melt-quenched amorphous Si$_{0.86}$Ti$_{0.14}$O$_2$; an ML model of a learned potential; density ρ 2.27 g/cc
melt-quenched amorphous Y$_{0.64}$Ge$_{0.36}$O$_x$N$_y$ (N/(N+O) = 0.17); an ML model of a learned potential; density ρ 4.79 g/cc
amorphous S97Al3 oxynitride with 37% N; an ML model of a learned potential; density ρ 3.07 g/cc
amorphous Al54Si36Sr10 oxynitride with 12% N; an ML model of a learned potential; density ρ 2.92 g/cc
amorphous Si66Ta23Ti11 oxynitride with 21% N; an ML model of a learned potential; density ρ 3.75 g/cc
melt-quenched amorphous As$_{33}$S$_{48}$Sb$_{19}$; an ML model of a learned potential; density ρ 3.73 g/cc
melt-quenched amorphous Al$_{0.56}$La$_{0.44}$O$_{1.5}$; an ML model of a learned potential; density ρ 4.62 g/cc
melt-quenched amorphous La$_{0.59}$Sc$_{0.31}$Si$_{0.1}$O$_{1.55}$; an ML model of a learned potential; density ρ 5.23 g/cc
melt-quenched amorphous Ge$_4$Sb$_{11}$Se$_{85}$; an ML model of a learned potential; density ρ 4.42 g/cc
amorphous Sc60Al30Si10 oxide; an ML model of a learned potential; density ρ 3.46 g/cc
melt-quenched amorphous Al$_{0.52}$Si$_{0.4}$Ta$_{0.08}$O$_{1.78}$; an ML model of a learned potential; density ρ 2.99 g/cc
melt-quenched amorphous Si$_{0.63}$Y$_{0.27}$Al$_{0.1}$O$_{1.815}$; an ML model of a learned potential; density ρ 3.08 g/cc
melt-quenched amorphous Si$_{0.66}$Mg$_{0.27}$Y$_{0.07}$O$_{1.695}$; an ML model of a learned potential; density ρ 2.61 g/cc
melt-quenched amorphous Si$_{0.61}$Mg$_{0.27}$Sc$_{0.12}$O$_x$N$_y$ (N/(N+O) = 0.36); an ML model of a learned potential; density ρ 2.87 g/cc
amorphous Si44Al27Ta21Ti8 oxide; an ML model of a learned potential; density ρ 3.45 g/cc
melt-quenched amorphous As$_6$Ge$_4$Te$_{90}$; an ML model of a learned potential; density ρ 5.73 g/cc